ML estimates for possibly hypothetical materials (not calculations).

Within ML-DFT (r2SCAN), a (1 0 -1)-oriented surface of Ra5Nb2O11 (space group No. 15) (from the bulk band edges) is found to have an ionization energy of 3.45 eV.
A (1 2 1)-oriented surface of SnCuNaTe2 (space group No. 62) (from the bulk band edges) was studied in ML-DFT (r2SCAN), where its ionization energy equals 4.35 eV.
Within ML-r²SCAN+U, a (0 0 1)-oriented surface of CoFeO5As (space group No. 62) (from the bulk band edges) is found to have an ionization energy of 6.62 eV.
Within ML-hybrid DFT (HSE06), a (0 1 1)-oriented surface of GeO2 (space group No. 72) (from the bulk band edges) is found to have an ionization energy of 10.39 eV.
The (001) surface of La2O3 (space group Pbca) (from the bulk band edges) was studied in ML-DFT (r2SCAN), where its ionization energy equals 5.07 eV.
Within ML-DFT (r2SCAN), a (1 3 -1)-oriented surface of VBa2N3 (space group No. 15) (from the bulk band edges) is found to have an ionization energy of 2.64 eV.
Within ML-DFT (r2SCAN), a (01-12)-oriented surface of Al2Si3N6 (space group No. 167) (from the bulk band edges) is found to have an ionization energy of 5.89 eV.
Within ML-hybrid DFT (HSE06), a (10-11)-oriented surface of GaCa6N5 (space group No. 193) (from the bulk band edges) is found to have an ionization energy of 3.33 eV.
Within ML-hybrid DFT (HSE06), a (11-20)-oriented surface of La2Ba3Sb4 (space group No. 146) (from the bulk band edges) is found to have an ionization energy of 3.40 eV.
Within ML-DFT (r2SCAN), the (212) surface of Fr2ZnF5 (space group P4/mmm) (from the bulk band edges) is found to have an ionization energy of 6.83 eV.
Within ML-r²SCAN+U, a (-1 1 1)-oriented surface of Ti8MgO16 (space group No. 1) (from the bulk band edges) is found to have an ionization energy of 4.19 eV.
A (0 0 1)-oriented surface of Tb2SrS4 (space group No. 62) (from the bulk band edges) was studied in ML-r²SCAN+rVV10 (remark: 4f levels left out), where its ionization energy equals 6.00 eV.
Within ML-r²SCAN+rVV10, a (1 1 1)-oriented surface of Zn5Te4Se (space group No. 108) (from the bulk band edges) is found to have an ionization energy of 5.41 eV.
A (2 1 0)-oriented surface of InZnBaLiF6 (space group No. 216) (from the bulk band edges) was studied in ML-DFT (r2SCAN), where its ionization energy equals 5.30 eV.
Within ML-DFT (r2SCAN), a (10-14)-oriented surface of RhScCa3O6 (space group No. 167) (from the bulk band edges) is found to have an ionization energy of 3.87 eV.
A (0 1 1)-oriented surface of SnKCs3O4 (space group No. 14) (from the bulk band edges) was studied in ML-DFT (r2SCAN), where its ionization energy equals 3.30 eV.
Within ML-DFT (r2SCAN), a (1 0 0)-oriented surface of BeO (space group No. 225) (from the bulk band edges) is found to have an ionization energy of 6.86 eV.
Within ML-hybrid DFT (HSE06), a (0 0 1)-oriented surface of ZnMgS2 (space group No. 115) (from the bulk band edges) is found to have an ionization energy of 6.78 eV.
Within ML-DFT (r2SCAN), a (1 1 0)-oriented surface of InLa2N3 (space group No. 15) (from the bulk band edges) is found to have an ionization energy of 3.42 eV.
Within ML-hybrid DFT (HSE06), a (0 0 1)-oriented surface of Sr3Si2C4 (space group No. 15) (from the bulk band edges) is found to have an ionization energy of 3.28 eV.
The (001) surface of HgCdS2 (space group P-4m2) (from the bulk band edges) was studied in ML-DFT (r2SCAN), where its ionization energy equals 5.78 eV.
Within ML-DFT (r2SCAN), a (10-11)-oriented surface of GaAlB2O6 (space group No. 148) (from the bulk band edges) is found to have an ionization energy of 8.90 eV.
A (1 1 0)-oriented surface of Mn4CsNCl6 (space group No. 216) (from the bulk band edges) was studied in ML-hybrid DFT (HSE06), where its ionization energy equals 6.34 eV.
A (10-11)-oriented surface of A-type Sc2O3 (from the bulk band edges) was studied in ML-DFT (r2SCAN), where its ionization energy equals 6.65 eV.
A (1 0 0)-oriented surface of CaGdF5 (space group No. 15) (from the bulk band edges) was studied in ML-hybrid DFT (HSE06), where its ionization energy equals 9.71 eV.
Within ML-DFT (r2SCAN), the (3-2-12) surface of Bi6MoO12 (space group R-3) (from the bulk band edges) is found to have an ionization energy of 5.42 eV.
Within ML-DFT (r2SCAN), the (106) surface of ErBi2O4F (space group P4/mmm) (from the bulk band edges) (remark: 4f levels left out) is found to have an ionization energy of 5.69 eV.
Within ML-r²SCAN+rVV10, a (0001)-oriented surface of NaSbO3 (space group No. 167) (from the bulk band edges) is found to have an ionization energy of 5.99 eV.
Within ML-DFT (r2SCAN), a (2 1 1)-oriented surface of AlLa2KSe5 (space group No. 140) (from the bulk band edges) is found to have an ionization energy of 5.22 eV.
A (1 0 0)-oriented surface of GaSr3P3 (space group No. 64) (from the bulk band edges) was studied in ML-DFT (r2SCAN), where its ionization energy equals 3.51 eV.
A (0 0 1)-oriented surface of NpPb3Na2S6 (space group No. 12) (from the bulk band edges) was studied in ML-r²SCAN+rVV10, where its ionization energy equals 4.18 eV.
A (0001)-oriented surface of Na2SnO6H6 (space group No. 147) (from the bulk band edges) was studied in ML-hybrid DFT (HSE06), where its ionization energy equals 6.49 eV.